Surrogate-model predictions

When Sn on Ge's site next to interstitial K in alpha-quartz GeO2 (space group P3121) is calculated with ML-estimated HSE, the binding energy (positive if they attract) (Sn_Ge(0) + K_i(+1) → Sn_Ge–K_i(+1)) is 0.1 eV.
When Sᵢ migration in orthorhombic disilicon dinitride oxide (space group Cmc2₁) (charge state +2) is calculated with estimated HSE, the migration barrier is 1.01 eV.